* Cd2MgS3 (Imm2): ML-r2SCAN meta-GGA elastic constant (C66) 10.4 GPa
* BaIn2Sn2 (Cmcm): ML-r2SCAN meta-GGA permittivity at 633 nm (ε1) -5.8
* Ag5Ni4Pt6Sr20 (Cm): ML-r2SCAN meta-GGA reflectance (dip in reflectance) 39.8 %
* FNa3Po (Pm-3m), Ag interstitial: ML-r²SCAN+rVV10, against HSE06's band edges defect's deepest level, from the nearer band edge 0.470 eV
* Ga4MnPd2 (P4/mmm): ML-r2SCAN meta-GGA size of the spin polarisation at Fermi level 0.5 %
* Y4Ag2GaAl (R-3m): ML-r2SCAN meta-GGA reflectance (633 nm) 50.2 %
* Cl6Cr3MoO24 (P1): ML-r²SCAN+U shifted to the HSE06 gap refractive index at 589 nm 1.87
* Hf3V4P4 (Immm): ML-r2SCAN meta-GGA log moment slope with log volume 7.99
* HfNb3Mg2C2 (P3m1): ML-r2SCAN meta-GGA interband ε2 (2 eV) 15.7
* La2NiO6Rh (C2/m): ML-r²SCAN+U shifted to the HSE06 gap efficiency of an ideal solar cell 0.5 μm thick by direct absorption 27.3 %
* CaO6PSb (P-31c): ML-r2SCAN meta-GGA vibrational free energy (1000 K) -149 meV/atom
* BaGe3Zn (I4mm): ML-r2SCAN meta-GGA widest phonon gap 7 cm-1